About these data: all values are estimated by a machine-learned model of the named method and are neither calculated nor measured. Some random noise has been added.

Estimated defect-defect binding energy for Be at a site normally held by Si paired with the S interstitial at nearest-neighbour distance in SiGe (remark: all defects neutral) (ML-HSE06): about 1.52 eV.
This section concerns a single Cu interstitial at the plane of contact between LaGe and SiGe(001) (remark: an idealized interface), whose interfacial segregation energy in ML-r2SCAN is -1.5 eV.
Our ML-r2SCAN estimate of the segregation energy per atom (most stable interface position minus a position inside the semiconductor) for the Bi_Ge substitutional defect at the interface that Ge(110) forms with TaC (rock salt) (remark: an idealized interface) is about -1.37 eV.
Evaluating the relaxed adhesion energy (work per area to split the interface, minimized over which surface keeps the impurity) for Ir(001) on rock salt-type TiN(001) with 7.5 Mn atoms per square nanometre trapped beneath the film (remark: this method has passed no lab check, and failed one on pairs that react) with ML-r2SCAN+rVV10 gives about 4.3 J/m².
For Mg(0001) on FeB-type TiB(101) with a sheet density of 9.5e14 H atoms per cm² trapped beneath the film (remark: not checked against measurements), the work of separation at the ML-r2SCAN level of theory is 0.9 J/m2.
